Calculated results with some random noise added

Q: What does approximate HSE06 give for the Cl_O-V_Al pair in alpha-Al2O3 (remark: Cl_O–v_Al(+3) can rearrange into a lower defect; Cl_O–v_Al can rearrange into a lower defect; v_Al(+2) can rearrange into a lower defect; the host may rearrange around v_Al(+2); v_Al can rearrange into a lower defect)?
A: The energy lowering upon pairing, Cl_O(+1) + v_Al(+2) → Cl_O–v_Al(+3) is 2.94 eV.

Q: What does approximate HSE06 give for interstitially diffusing In in the +1 charge state in Si3N4 (β-phase)?
A: The migration enthalpy (along [0 0 1]) is 0.15 eV.

Q: What does approximate HSE06 give for the In monovacancy with Zn on the Ga sublattice as its nearest neighbour in InGaZnO4 [P2/m] (an ordered alloy) (remark: the host may rearrange around Zn_Ga–v_In(-1); Zn_Ga–v_In can rearrange into a lower defect; the host may rearrange around v_In(0))?
A: The binding energy (positive if they attract) (Zn_Ga(-1) + v_In(0) → Zn_Ga–v_In(-1)) is 0.51 eV.

Task: estimate the approximate HSE06 result for a vacancy of O next to a vacancy of O in periclase (MgO).
Answer: binding energy for E_F pinned at mid-gap 0.13 eV

Q: What does approximate HSE06 give for N at an O site paired with interstitial Cu in monoclinic HfO2 [P21/c] (remark: the host may rearrange around N_O–Cu_i(+6); N_O–Cu_i(+6) may not be converged)?
A: The binding energy (positive if they attract) (N_O(+4) + Cu_i(+2) → N_O–Cu_i(+6)) is -1.71 eV.

Q: What does approximate HSE06 give for Ga substituting for Si paired with N substituting for O at nearest-neighbour distance in α-quartz SiO2 [P3221]?
A: The association energy for Ga_Si(0) + N_O(+1) → Ga_Si–N_O(+1) is 2.42 eV.

Q: What does approximate HSE06 give for Se on S's site next to a vacancy of Mo in 2H-MoS2 [P63/mmc]?
A: The reaction energy gain for Se_S(0) + v_Mo(-1) → Se_S–v_Mo(-1) is -0.25 eV.

Q: What does approximate r2SCAN give for Pd on interstitial sites in the +2 charge state in hafnon, HfSiO4?
A: The diffusion barrier (along [0 0 1]) is 0.85 eV.

Q: What does approximate HSE06 give for Ca at a site normally held by Al directly beside the Ga_Al substitutional defect in wurtzite AlN [P63mc]?
A: The 0/-1 charge-state transition energy above the VBM is 1.13 eV.

Q: What does approximate HSE06 give for a C interstitial beside a Mg atom occupying a Si site in 4H-SiC (remark: Mg_Si–C_i can rearrange into a lower defect)?
A: The -1/-2 charge-state transition energy above the VBM is 2.86 eV.

Task: estimate the approximate HSE06 result for C at a site normally held by O and the Sc-on-Hf substitution side by side in Hf0.5Zr0.5O2 in hafnia's polar orthorhombic form, with Hf and Zr in alternate (001) planes.
Answer: equilibrium binding energy at the conduction band's bottom -0.87 eV

Task: estimate the approximate HSE06 result for C_int in the -2 charge state in Y2O3 [Ia-3] (bixbyite).
Answer: activation energy for migration (along [0 1 0]) 1.73 eV

Task: estimate the approximate HSE06 result for the Te-on-Si substitution immediately neighbouring Se on the Si sublattice in diamond cubic Si [Fd-3m].
Answer: binding energy (positive if they attract) (Se_Si(0) + Te_Si(+1) → Se_Si–Te_Si(+1)) 1.85 eV

Q: What does approximate HSE06 give for an As atom occupying a N site paired with Zn on the Ga site in wurtzite GaN (remark: As_N–Zn_Ga can rearrange into a lower defect)?
A: The defect-pair binding energy for As_N(+1) + Zn_Ga(0) → As_N–Zn_Ga(+1) is 1.38 eV.

Task: estimate the approximate HSE06 result for the nearest-neighbour pair of N substituting for As and Sn on the Ga sublattice in zinc-blende GaAs.
Answer: transition level above valence band (0/-1) 1.49 eV

Task: estimate the approximate HSE06 result for an interstitial H atom in the first coordination shell of H at an interstitial site in tetragonal SrTiO3 (remark: sensitive to the host's soft mode; the perfect host can distort, which the reference lacks).
Answer: binding energy at E_F = the host's own trapped hole's level -0.17 eV

Task: estimate the approximate HSE06 result for the 1NN complex of Ga on the Ge sublattice with one Ga atom in place of a host Ge atom in rutile GeO2 [P42/mnm].
Answer: CBM-referenced depth of ε(0/-1) 3.12 eV

Task: estimate the approximate HSE06 result for a nearest-neighbor pair of Sn on the Ge site and a S atom occupying a Ge site in diamond-cubic Ge [Fd-3m].
Answer: complex binding energy, S_Ge(0) + Sn_Ge(0) → S_Ge–Sn_Ge(0) 0.3 eV

Task: estimate the approximate HSE06 result for C substituting for N paired with the O monovacancy at nearest-neighbour distance in sinoite (Si2N2O).
Answer: binding energy (positive if they attract) (C_N(-1) + v_O(-1) → C_N–v_O(-2)) -0.75 eV

Task: estimate the approximate HSE06 result for a single O vacancy adjacent to La at a site normally held by Zr in m-ZrO2.
Answer: ε(+1/0) above the valence band maximum 4.21 eV

Task: estimate the approximate HSE06 result for diffusing Br interstitials with charge +1 in zinc-blende GaP.
Answer: migration barrier (in all three dimensions) 1.45 eV

Task: estimate the approximate HSE06 result for the interstitial Mo atom in the +4 charge state in TiO2 [I41/amd] (anatase) (remark: If the spin changes on the way, to 2 unpaired electrons, the barrier in r2SCAN could be as low as 1.45 eV; If the spin changes on the way, to 2 unpaired electrons, the barrier in HSE06 could be as low as 1.45 eV).
Answer: kinetic barrier to long-range diffusion (in all three dimensions) 1.42 eV

Q: What does approximate HSE06 give for the Sr_La-V_La pair in hexagonal La2O3 (remark: Sr_La–v_La(+1) can rearrange into a lower defect; the host may rearrange around Sr_La–v_La(+1); a lower state of Sr_La–v_La(+1) may be missing; the host may rearrange around Sr_La–v_La(0))?
A: The E(+1/0) − E_VBM is 0.76 eV.

Task: estimate the approximate HSE06 result for a single O vacancy directly beside a single O vacancy in rhombohedral LaAlO3.
Answer: ε(+4/+2) referenced to the valence band edge 3.3 eV